Learned estimates of DFT results for materials that may not exist (not calculations)

Task: estimate the ML-r2SCAN result for the (111) facet of cubic Mo3Hf13N16 (Pm-3m).
Answer: work function φ 3.98 eV

Q: What does ML-r²SCAN with HSE06 band edges give for an YCu2/germanium (110) Schottky junction (remark: this method failed a lab check)?
A: The Schottky barrier Φn is 0.48 eV.

Task: estimate the ML-r²SCAN+rVV10 result for Pm-3m Ti3AlC(100) on P42/mnm MoO2(101) (remark: this method failed a lab check).
Answer: work of separation W_sep 4.10 J/m2

Q: What does ML-r²SCAN+rVV10 give for cubic neodymium monoselenide (100) deposited on cubic LuMg (100) (remark: this method failed a lab check)?
A: The work of separation W_sep is 1.35 J/m2.

Q: What does ML-r2SCAN give for the (131) facet of monoclinic Nb6As2S7 (Cm)?
A: The work function φ is 4.93 eV.

Task: estimate the ML-r²SCAN+rVV10 result for trigonal Ru3In2Ta6HfO24 (P-3).
Answer: r2SCAN-BTE orientationally averaged lattice thermal conductivity at room temperature in the isotopically pure limit 2.35 W/(m·K)

Task: estimate the ML-r2SCAN result for a hafnium nitride/zinc telluride (001) Schottky junction.
Answer: interfacial energy 0.87 J/m2

Q: What does ML-r²SCAN+rVV10 give for orthorhombic CuLaSrS3 (Pnma)?
A: The me* is 0.79 m_e.